According to ML-r2SCAN+rVV10, amorphous Si<sub>0.761</sub>B<sub>0.239</sub>:H (12 at.% H, ρ = 2.129 g/cm³) (remark: a learned potential made the glass) has a Young's modulus of 104 GPa.
According to ML-r2SCAN+rVV10, amorphous B<sub>30.1</sub>Al<sub>12.9</sub>O<sub>42.2</sub>N<sub>14.8</sub> (remark: a learned potential made the glass) has a Young's modulus of 85 GPa.
At the ML-r2SCAN+rVV10 level, amorphous Ge52Te24Si24 (remark: a learned potential made the glass) shows a Young's modulus of 58 GPa.
According to ML-r2SCAN+rVV10, amorphous Si70Al20Li10 oxide (remark: a learned potential made the glass) has a Young's modulus of 72 GPa.
According to ML-r2SCAN+rVV10, amorphous silver-antimony-selenium (29 at.% Ag, 26 at.% Sb and 45 at.% Se) (remark: a learned potential made the glass) has a Young's modulus of 29.5 GPa.
According to ML-DFT (r2SCAN), amorphous molybdenum-tantalum-gallium (57 at.% Mo, 27 at.% Ta and 16 at.% Ga) (remark: a learned potential made the glass; the modulus is about 15% above a fully relaxed glass's) has a Young's modulus of 161 GPa.
At the ML-DFT (r2SCAN) level, amorphous tungsten-nickel-hafnium-tantalum (61 at.% W, 18 at.% Ni, 12 at.% Hf and 9 at.% Ta) (remark: a learned potential made the glass; the modulus is about 15% above a fully relaxed glass's) shows a Young's modulus of 176 GPa.
According to ML-r2SCAN+rVV10, amorphous Si<sub>0.218</sub>B<sub>0.563</sub>N<sub>0.218</sub>:H (13 at.% H, ρ = 2.179 g/cm³) (remark: a learned potential made the glass) has a Young's modulus of 160 GPa.
According to ML-r2SCAN+rVV10, amorphous silicon-selenium-sulfur (27 at.% Si, 39 at.% Se and 34 at.% S) (remark: a learned potential made the glass) has a Young's modulus of 11.4 GPa.
At the ML-r2SCAN+rVV10 level, amorphous Si58Al35B7 oxynitride with 14% N (remark: a learned potential made the glass) shows a Young's modulus of 101 GPa.
According to ML-r2SCAN+rVV10, amorphous indium-arsenic-sulfur (4 at.% In, 22 at.% As and 74 at.% S) (remark: a learned potential made the glass) has a Young's modulus of 13.5 GPa.
According to ML-r2SCAN+rVV10, amorphous Si<sub>18.1</sub>Al<sub>13.6</sub>Zr<sub>6</sub>O<sub>49.9</sub>N<sub>12.5</sub> (remark: a learned potential made the glass) has a Young's modulus of 125 GPa.
According to ML-r2SCAN+rVV10, amorphous Si66Y34 oxynitride with 33% N (remark: a learned potential made the glass) has a Young's modulus of 119 GPa.
According to ML-r2SCAN+rVV10, amorphous Si94Al6 oxynitride with 24% N (remark: a learned potential made the glass) has a Young's modulus of 108 GPa.
According to ML-r2SCAN+rVV10, amorphous Si64Hf24Al12 oxynitride with 40% N (remark: a learned potential made the glass) has a Young's modulus of 143 GPa.
At the ML-r2SCAN+rVV10 level, amorphous germanium-tellurium-selenium (6 at.% Ge, 80 at.% Te and 14 at.% Se) (remark: a learned potential made the glass) shows a Young's modulus of 18.3 GPa.
According to ML-r2SCAN+rVV10, amorphous Si<sub>15.3</sub>Hf<sub>12.4</sub>Nb<sub>4.9</sub>O<sub>67.5</sub> (remark: a learned potential made the glass) has a Young's modulus of 81 GPa.
According to ML-r2SCAN+rVV10, amorphous (Ti<sub>0.75</sub>Hf<sub>0.25</sub>)O<sub>2</sub> (remark: a learned potential made the glass) has a Young's modulus of 131 GPa.
According to ML-r2SCAN+rVV10, amorphous As97Y3 oxynitride with 17% N (remark: a learned potential made the glass) has a Young's modulus of 51.4 GPa.
At the ML-r2SCAN+rVV10 level, amorphous Hf<sub>21.6</sub>W<sub>8.8</sub>O<sub>69.6</sub> (remark: a learned potential made the glass) shows a Young's modulus of 95 GPa.
At the ML-r2SCAN+rVV10 level, amorphous Si64H36 at 2.072 g/cm³ (remark: a learned potential made the glass) shows a Young's modulus of 76 GPa.
According to ML-r2SCAN+rVV10, amorphous germanium-antimony-selenium (16 at.% Ge, 63 at.% Sb and 21 at.% Se) (remark: a learned potential made the glass) has a Young's modulus of 31.8 GPa.
According to ML-r2SCAN+rVV10, amorphous Zr<sub>27.5</sub>Y<sub>9.3</sub>Al<sub>3.6</sub>O<sub>29.8</sub>N<sub>29.8</sub> (remark: a learned potential made the glass) has a Young's modulus of 137 GPa.
According to ML-r2SCAN+rVV10, amorphous SiC<sub>0.147</sub>N<sub>0.187</sub> (ρ = 2.227 g/cm³) (remark: a learned potential made the glass) has a Young's modulus of 120 GPa.
According to ML-r2SCAN+rVV10, amorphous Sn<sub>23.5</sub>Zn<sub>7</sub>Ga<sub>6.2</sub>O<sub>63.3</sub> (remark: a learned potential made the glass) has a Young's modulus of 124 GPa.
According to ML-r2SCAN+rVV10, amorphous N53In47 at 2.236 g/cm³ (remark: a learned potential made the glass) has a Young's modulus of 104 GPa.
According to ML-r2SCAN+rVV10, amorphous Si<sub>21.9</sub>La<sub>10.9</sub>Ta<sub>3.6</sub>O<sub>52.1</sub>N<sub>11.4</sub> (remark: a learned potential made the glass) has a Young's modulus of 88 GPa.
According to ML-r2SCAN+rVV10, amorphous (Nb<sub>0.56</sub>Ta<sub>0.44</sub>)<sub>2</sub>O<sub>5</sub> (remark: a learned potential made the glass) has a Young's modulus of 74 GPa.
At the ML-r2SCAN+rVV10 level, amorphous Fe64Ca36 oxynitride with 83% N (remark: a learned potential made the glass) shows a Young's modulus of 95 GPa.
According to ML-r2SCAN+rVV10, amorphous zirconium-boron-hydrogen (55 at.% Zr, 29 at.% B and 16 at.% H, ρ = 2.322 g/cm³) (remark: a learned potential made the glass) has a Young's modulus of 135 GPa.
At the ML-DFT (r2SCAN) level, amorphous iron-zirconium-boron (83 at.% Fe, 14 at.% Zr and 3 at.% B) (remark: a learned potential made the glass; the modulus is about 15% above a fully relaxed glass's) shows a Young's modulus of 126 GPa.
At the ML-r2SCAN+rVV10 level, amorphous Sb31Ge14Se55 (remark: a learned potential made the glass) shows a Young's modulus of 20.2 GPa.